Machine-learning estimates, not calculations

polar orthorhombic HfO2, O monovacancy as a nearest neighbour of the N_O substitutional defect
functional: estimated HSE06
remark: shallow levels aren't counted
transition level above valence band (+5/+3): 1.3 eV

θ-Al2O3, Ca_Al-Se_O complex
functional: surrogate HSE06
remark: shallow levels aren't counted
energy of the +3/+2 transition above the valence band top: 0.93 eV

4H-SiC (P63mc), Ge on Si's site next to interstitial H
functional: ML-predicted HSE06
remark: shallow levels aren't counted
(+1/-1) level measured from the valence band maximum: 1.85 eV

monoclinic ZrO2 (P21/c), Zr in place of one O atom beside Al in place of one Zr atom
functional: surrogate HSE06
remark: shallow levels aren't counted
(-1/-2) level measured from the valence band maximum: 4.97 eV